However they are worded, all statements below give machine-learned estimates of the named method's results, not calculations or measurements. Some random noise has been added.

The estimated HSE06 value of the pair stabilization energy (energy saved by combining two neutral defects into a neutral complex) for substitutional Mg on the Si site paired with substitutional vanadium at nearest-neighbour distance in silicon is 2.3 eV.
Estimated interstitial trapping energy (energy before capture minus energy after, neutral charge states throughout) for Ge containing N at an interstitial site attached to a complex of one vacancy and one Sb on adjoining lattice sites (estimated HSE06): about 2.7 eV.
Note on Si with a single Se atom replacing Si sitting right next to the Ru_i defect: neutral complex binding energy with estimated HSE06 is 0.7 eV.
In the estimated HSE06 description of Li substituting for Ge in the first coordination shell of one Br atom in place of a host Si atom in SiGe, ordered as zinc blende (the real alloy is random), the defect binding energy (pair and separate parts all uncharged, positive means bound) is 3.2 eV.
What does estimated HSE06 give for the incremental binding energy (separate cluster and interstitial minus the combined complex, all neutral) of the defect in germanium made by adding the Cr_i defect to a single Sn3V defect? 2.2 eV.
Next is the Te2In2V complex in silicon (remark: all defects neutral), where estimated HSE06 puts the overall binding energy at 8.2 eV.
For SiGe, ordered as zinc blende (the real alloy is random) containing a single Hf atom replacing Ge and the C interstitial as nearest neighbours, the estimated HSE06 pair binding strength (energy by which the neutral pair lies below its separate neutral constituents) is about 2.6 eV.
Evaluating the interstitial trapping energy for the complex formed when one Ta atom in an interstitial position joins the dopant-decorated vacancy C2V in Ge (remark: all defects neutral) with estimated HSE06 gives 5.5 eV.
Turning to the first-neighbour pair formed by F at an interstitial site and F at an interstitial site in germanium, the estimated HSE06 binding energy (separated minus paired, all defects neutral) amounts to about 0.9 eV.
If you need the neutral-pair binding energy (positive when the pair is more stable than its separate neutral parts) for a complex of substitutional Pt and substitutional La on the Si site at nearest-neighbour separation in Si (Fd-3m), estimated HSE06 gives about 1.5 eV.
[estimated HSE06] The pairwise binding energy for F at a site normally held by Si and Cu occupying one Ge site side by side in SiGe (F-43m) (remark: all defects neutral) is 2.03 eV.
If you need the pair binding energy (neutral charge states, negative if unbound) for the 1NN complex of a single Si atom replacing Ge with one Se atom in place of a host Ge atom in Ge, estimated HSE06 gives 0.1 eV.
Evaluating the capture energy (drop in energy on adding one neutral interstitial to the neutral cluster) for an interstitial Ta atom trapped by a vacant site bordered by two Sb in substitutional positions in silicon with estimated HSE06 gives 2.4 eV.
Turning to a monovacancy with one In and two P substituted in its first shell in Ge (Fd-3m), the estimated HSE06 total neutral-cluster binding energy amounts to 3.68 eV.
